Task: estimate the ML-DFT (r2SCAN) result for Rb₂Se₂O₅ (space group P2₁).
Answer: effective mass of holes 9.3 m₀

Task: estimate the ML-r2SCAN+rVV10 result for S3H5F6FeN4O3P (space group P-1).
Answer: effective mass of holes 21.5 m₀

Q: What does ML-r2SCAN+rVV10 give for CdGa₄SnSb₃P₃ (space group P2₁)?
A: The effective mass of holes is 0.318 m₀.

Task: estimate the ML-r2SCAN, averaged at 300 K, over all directions result for ThPI (space group P1).
Answer: average hole effective mass 1.42 m₀

Q: What does ML-r2SCAN+rVV10 give for CsW2S4 (space group P-1)?
A: The effective mass of holes is 1.23 m₀.

Q: What does ML-r2SCAN+rVV10 give for Ba2N2S (space group C2/c)?
A: The effective mass of holes is 2.65 m₀.

Task: estimate the ML-DFT (r2SCAN) result for Bi₂CoMnO₆ (space group C2/c).
Answer: effective mass of holes 2.33 m₀

Task: estimate the ML-DFT (r2SCAN) result for Sr₂MnAgPtN₂O₅ (space group P2₁/c).
Answer: effective mass of holes 1.87 m₀

Q: What does ML-DFT (r2SCAN) give for Mg₅PaN₅ (space group P2/c)?
A: The effective mass of holes is 1.62 m₀.

Task: estimate the ML-DFT (r2SCAN) result for LiGa₆Si (space group Imma).
Answer: effective mass of holes 0.289 m₀

Q: What does ML-DFT (r2SCAN) give for Ca₆As₄WS₁₄ (space group P1̄)?
A: The effective mass of holes is 6.1 m₀.

Q: What does ML-HSE06 with spin-orbit coupling where it matters, averaged at 300 K, over all directions give for ordered In₀.₅Ga₀.₅S (space group I4̄2d)?
A: The avg. m_h* at the HSE06 level is 0.64 m₀.

Q: What does ML-DFT (r2SCAN) give for K₂(WO₂)₂(SO₄)₃ (space group P4̄2₁m)?
A: The effective mass of holes is 24.1 m₀.

Q: What does ML-r2SCAN+U+rVV10 give for Cs₄MnCl₆ (space group P4/mnc)?
A: The effective mass of holes is 11.5 m₀.

Task: estimate the ML-r2SCAN+U result for KTi2O(HPO4)(PO4) (space group P1).
Answer: effective mass of holes 9.5 m₀

Q: What does ML-DFT (r2SCAN) give for Ba₂SrZnH₆Br₂ (space group R3m)?
A: The effective mass of holes is 0.87 m₀.

Task: estimate the ML-r2SCAN+rVV10 result for RaSr₂PbTe₄ (space group Cmmm).
Answer: effective mass of holes 0.76 m₀

Q: What does ML-r2SCAN+rVV10 give for C16H12N2O2 (space group P-1)?
A: The effective mass of holes is 5.9 m₀.

Task: estimate the ML-r2SCAN+rVV10 result for Rb₄NaVWO₄F₈ (space group Cm).
Answer: effective mass of holes 15.4 m₀

Task: estimate the ML-r2SCAN+rVV10 result for Cs3GeSe3 (space group C2/c).
Answer: effective mass of holes 2.41 m₀

Q: What does ML-r2SCAN+U give for MnGeTeO₆ (space group R3)?
A: The effective mass of holes is 11.0 m₀.

Task: estimate the ML-r2SCAN+U result for Cu₃FeRh₄O₉ (space group P1̄).
Answer: effective mass of holes 6.2 m₀

Task: estimate the ML-DFT (r2SCAN) result for ordered Li₂Se₀.₈S₀.₂ (space group R3̄m).
Answer: effective mass of holes 1.12 m₀

Task: estimate the ML-r2SCAN+rVV10 result for Na3In4Ga2Te18 (space group P63).
Answer: effective mass of holes 2.58 m₀